Properties predicted by machine learning:

monoclinic AgCdNa₅As₃P (C2/m), neutral Ag vacancy, Ag-rich regime
functional: ML-DFT-r2SCAN
E_form: 0.96 eV

tetragonal AlGa₂Ru₄Fe (100) surface (P4/mmm)
functional: ML-DFT-r2SCAN
surface energy: 2.28 J/m²

triclinic WSrSiN₄ (P1), Sr on the W site, growth conditions giving the lowest defect formation energy
functional: ML-r²SCAN with HSE06 band edges
remark: further charges may be stable
midgap formation energy: 5.19 eV

GaSb channel with a Ta₀.₇Si₀.₃O₂.₃₅ dielectric
functional: ML-r²SCAN with hybrid band edges
remark: a learned potential made the glass; this method failed a lab check
conduction-edge offset (insulator minus the semiconductor): 1.49 eV